Machine-learning estimates, not calculations

Calculations on Ga migration by the vacancy mechanism in In2O3 (space group Ia-3) (bixbyite, on In's site, paired with a vacancy of In, charge -3) with ML-estimated r2SCAN yield a migration barrier of 2.09 eV.